According to ML-r2SCAN+rVV10, In$_{3}$AsS$_{3}$ in Pm, #6 has a shear modulus of 14.9 GPa.
At the ML-r²SCAN level, Fe$_{6}$Ti$_{7}$N$_{12}$ in R-3, #148 shows a shear modulus of 135 GPa.
At the ML-r2SCAN+rVV10 level, AlTi4Sb3 in P63/mmc shows a shear modulus of 63 GPa.
At the ML-r²SCAN level, Ti4Co3Ca in Fd-3m shows a shear modulus of 41.2 GPa.
At the ML-r²SCAN level, NdTaNb2O6 in P6322 shows a shear modulus of 96 GPa.
At the ML-PBEsol level, GaRhFeNb in F-43m, #216 shows a shear modulus of 67 GPa.
According to ML-PBEsol, Pt$_{9}$MnK$_{2}$Si$_{5}$ in C2, #5 has a shear modulus of 34.8 GPa.
According to ML-r²SCAN, CrSbVSe$_{4}$ in Cm, #8 has a shear modulus of 29.3 GPa.
According to ML-r2SCAN+rVV10, NbLiSe$_{2}$ in R3, #146 has a shear modulus of 50 GPa.
At the ML-r2SCAN+rVV10 level, La3HoAl2Zn2 in I-4m2 shows a shear modulus of 29.6 GPa.
According to ML-r²SCAN, V$_{3}$TiC$_{2}$P$_{2}$ in P3m1, #156 has a shear modulus of 161 GPa.
According to ML-r2SCAN+rVV10, C$_{12}$H$_{20}$N$_{2}$O in P2$_{1}$, #4 has a shear modulus of 5.5 GPa.
According to ML-r²SCAN, La$_{4}$Ge$_{2}$Sb in P4bm, #100 has a shear modulus of 27.7 GPa.
At the ML-r²SCAN level, SnBa$_{2}$As$_{2}$ in P2$_{1}$/c, #14 shows a shear modulus of 19.8 GPa.
At the ML-r²SCAN level, AlCd$_{2}$Mg$_{4}$LiTe$_{8}$ in I-4m2, #119 shows a shear modulus of 13.5 GPa.
At the ML-r2SCAN+rVV10 level, LiMn3Bi4Sb3O21 in P21 shows a shear modulus of 72 GPa.
At the ML-r2SCAN+rVV10 level, InMg$_{2}$CuSe$_{4}$ in Pmn2$_{1}$, #31 shows a shear modulus of 18.7 GPa.
At the ML-r2SCAN+U level, Mn$_{3}$Ti$_{2}$Ca$_{9}$As$_{2}$O$_{22}$ in R-3m, #166 shows a shear modulus of 74 GPa.
According to ML-r2SCAN+rVV10, CaCu$_{2}$GeTe$_{4}$ in I-42m, #121 has a shear modulus of 10.6 GPa.
At the ML-r²SCAN level, TcReRb$_{2}$F$_{12}$ in P-1, #2 shows a shear modulus of 8.7 GPa.
According to ML-r²SCAN, Cu5S6 in C2/m has a shear modulus of 21.8 GPa.
According to ML-r²SCAN, Tl$_{2}$AcSr in Fm-3m, #225 has a shear modulus of 17.0 GPa.
At the ML-r2SCAN+rVV10 level, InAu$_{2}$Ca in Pnma, #62 shows a shear modulus of 24.0 GPa.
According to ML-r²SCAN, ZnRbCl$_{3}$ in Cmcm, #63 has a shear modulus of 8.4 GPa.
According to ML-r2SCAN+rVV10, BiH4Mo7C14·3NH3 in P3 has a shear modulus of 48.6 GPa.
According to ML-r²SCAN, Pd$_{2}$Fe$_{4}$Ga$_{8}$Ti$_{5}$ in Cm, #8 has a shear modulus of 61 GPa.
At the ML-r2SCAN+rVV10 level, NiTe$_{2}$O$_{6}$F$_{2}$ in P-1, #2 shows a shear modulus of 46.3 GPa.
At the ML-r²SCAN level, SnScS in P4/nmm, #129 shows a shear modulus of 40.5 GPa.
At the ML-r²SCAN level, Ni$_{3}$Sc$_{2}$ in Immm, #71 shows a shear modulus of 39.7 GPa.
According to ML-r2SCAN+rVV10, SnKSbTe$_{3}$ in P2$_{1}$/m, #11 has a shear modulus of 13.3 GPa.
At the ML-r²SCAN level, BiSr$_{2}$LiS in P6$_{3}$/mmc, #194 shows a shear modulus of 27.9 GPa.
At the ML-r2SCAN+rVV10 level, Zn$_{3}$Mg$_{9}$Te$_{4}$S$_{12}$O$_{4}$F$_{16}$ in P-1, #2 shows a shear modulus of 27.1 GPa.